Estimates for ideal, clean interfaces

Pm-3m HoMg(100) with a Pm-3m HoHg(111) overlayer / ML-r2SCAN+rVV10 / interfacial work of separation: 2.32 J/m²
P4/mmm NbRu(111) with a P6$_3$/mmc NiSb(0001) overlayer / ML-r2SCAN+rVV10 / interfacial work of separation: 4.08 J/m²
Cu(001) on Ni2Si(101) (Co2Si structure) / ML-r2SCAN+rVV10 (remark: this method has passed no lab check, and failed one on pairs that react) / interfacial work of separation: 3.42 J/m²
Fm-3m Ir(110) with a Fd-3m YPt$_2$(100) overlayer / ML-r2SCAN+rVV10 / interfacial work of separation: 4.5 J/m²
P-3m1 Ni2In3(01-11) on P-3m1 SrMg2As2(0001) / ML-r2SCAN+rVV10 (remark: this method failed a lab check: work of separation) / interfacial work of separation: 1.05 J/m²
Pnma NiSi(001) on Fd-3m YIr2(100) / ML-r2SCAN+rVV10 / interfacial work of separation: 4.59 J/m²
F-43m CdSe(100) with a F-43m GaSb(100) overlayer / ML-r2SCAN+rVV10 / interfacial work of separation: 0.98 J/m²
Fm-3m Co$_2$MnSi(110) with a P-62m TaN(10-11) overlayer / ML-r2SCAN+rVV10 / interfacial work of separation: 3.01 J/m²
I4/mcm Zr$_2$Si(101) with an I4/mcm Fe$_2$B(101) overlayer / ML-r2SCAN+rVV10 / interfacial work of separation: 3.61 J/m²
cubic Cs₂PtCl₆(111) grown on rhombohedral Sr₂NI(0001) / ML-r2SCAN+rVV10 / interfacial work of separation: 0.14 J/m²
F-43m GaP(110) with a Fm-3m La(100) overlayer / ML-r2SCAN+rVV10 (remark: this method failed a lab check: work of separation) / interfacial work of separation: 2.25 J/m²
Pm-3m KZnF$_3$(110) with a Pnma La$_2$TiO$_5$(100) overlayer / ML-r2SCAN+rVV10 / interfacial work of separation: 1.59 J/m²
I-42d MgSiAs2(001) on P-4m2 AlGaAs2(001) [zincblende (100)] / ML-r2SCAN+rVV10 / interfacial work of separation: 1.47 J/m²
Pnnm In$_4$Te$_3$(010) with a Pm-3m ScPt(110) overlayer / ML-r2SCAN+rVV10 (remark: this method failed a lab check: work of separation) / interfacial work of separation: 0.83 J/m²
Pnnm RuSb$_2$(010) with a Fm-3m Ag(111) overlayer / ML-r2SCAN+rVV10 (remark: this method failed a lab check: work of separation) / interfacial work of separation: 1.4 J/m²
Pnma LaBO3(100) on R-3 BiI3(01-12) / ML-r2SCAN+rVV10 / interfacial work of separation: 0.5 J/m²
I4$_1$/a CaMoO$_4$(001) with a P4$_2$/nmc ZrO$_2$(001) overlayer / ML-r2SCAN+rVV10 / interfacial work of separation: 2.47 J/m²
Pm-3m TlBr(110) with a R-3m KErS$_2$(10-14) overlayer / ML-r2SCAN+rVV10 / interfacial work of separation: 0.52 J/m²
Pm-3m Sr$_3$BiN(110) with a Pm-3n Cr$_3$Si(110) overlayer / ML-r2SCAN+rVV10 (remark: this method failed a lab check: work of separation) / interfacial work of separation: 2.31 J/m²
I-42d CuInS$_2$(110) with an I4/m Zr$_5$Te$_4$(100) overlayer / ML-r2SCAN+rVV10 (remark: this method failed a lab check: work of separation) / interfacial work of separation: 1.05 J/m²
Cmcm Ca$_3$VN$_3$(001) with an I-42d AgGaS$_2$(110) overlayer / ML-r2SCAN+rVV10 / interfacial work of separation: 1.55 J/m²
R-3c AlF$_3$(10-14) with a P6$_3$/mmc NiAs(10-10) overlayer / ML-r2SCAN+rVV10 (remark: this method failed a lab check: work of separation) / interfacial work of separation: 0.25 J/m²
Ca(001) on TaSi$_2$(0001) (C40 type) / ML-r2SCAN+rVV10 (remark: this method has passed no lab check, and failed one on pairs that react) / interfacial work of separation: 1.99 J/m²
I-42d CuGaSe$_2$(101) with a P-3m1 Sm$_2$O$_2$S(0001) overlayer / ML-r2SCAN+rVV10 / interfacial work of separation: 0.58 J/m²
Pb(001) on YSi(111) (CrB type) / ML-r2SCAN+rVV10 (remark: this method has passed no lab check, and failed one on pairs that react) / interfacial work of separation: 1.15 J/m²
P4/mmm NbIr(100) on Pm-3m Cu3Au(100) / ML-r2SCAN+rVV10 / interfacial work of separation: 3.94 J/m²
P6$_3$mc GaN(10-10) with a Fm-3m NdTe(100) overlayer / ML-r2SCAN+rVV10 (remark: this method failed a lab check: work of separation) / interfacial work of separation: 1.38 J/m²
I4/mcm W$_2$B(101) with a Pm-3n Nb$_3$Te(111) overlayer / ML-r2SCAN+rVV10 / interfacial work of separation: 4.95 J/m²
P4$_2$/nmc ZrO$_2$(001) with a F-43m InAs(110) overlayer / ML-r2SCAN+rVV10 / interfacial work of separation: 0.46 J/m²
P4/nmm PbClF(001) with a Cmcm CrB(111) overlayer / ML-r2SCAN+rVV10 (remark: this method failed a lab check: work of separation) / interfacial work of separation: 0.54 J/m²
F-43m NiMnSb(111) on R3m InSe(0001) / ML-r2SCAN+rVV10 (remark: this method failed a lab check: work of separation) / interfacial work of separation: 1.46 J/m²
P6/mmm YSi$_2$(10-11) with a P6$_3$/mmc V$_2$GaC(0001) overlayer / ML-r2SCAN+rVV10 / interfacial work of separation: 3.7 J/m²